intermetallic Ca2Zn6Ga (space group P-3m1), (10-10) face by ML-r2SCAN → electron work function 2.93 eV
SrZnGe (strontium zinc germanide) (space group P63/mmc), (10-10) face by ML-r2SCAN → electron work function 2.77 eV
intermetallic Mo2Rh5Pt5 (space group C2/m), (31-1) face by ML-r2SCAN → electron work function 5.16 eV
Ba8Fe3N8 (barium iron nitride) (space group C2/m), (001) face by ML-r2SCAN → electron work function 2.13 eV
intermetallic TbIrGa (space group Pnma), (100) face by ML-r2SCAN → electron work function 2.77 eV
Mn (space group I-43m), (100) face by ML-r2SCAN → electron work function 3.92 eV
Ba5Ti6Si6Ge3 (space group P63/mcm), (10-10) face by ML-LDA → electron work function 2.89 eV
intermetallic Nb5WNi2 (space group P-4m2), (110) face by ML-r2SCAN → electron work function 3.99 eV
Sc2SnTe (scandium tin telluride) (space group R-3m), (01-15) face by ML-r2SCAN+rVV10 → electron work function 4.14 eV
SrRh2Al10 (space group Cmcm), (110) surface by ML-r2SCAN → electron work function 4.03 eV
intermetallic Hf2Co (space group P-1), (131) face by ML-r2SCAN → electron work function 4.04 eV
La3ReO (lanthanum rhenium oxide) (space group C2/m), (10-2) face by ML-r2SCAN → electron work function 2.53 eV